# Output of a DFT surrogate for materials that may not exist (not calculations)

With ML-r2SCAN, we obtain for trigonal Ag3InC6N6 [P-31m, trigonal] an in-plane (ab) hole effective mass of 2.91 m0. With ML-r2SCAN, we obtain for orthorhombic ZnMgLa2 [Amm2, orthorhombic] a density of states at the Fermi energy including spin-orbit interaction of 0.92 per eV per atom.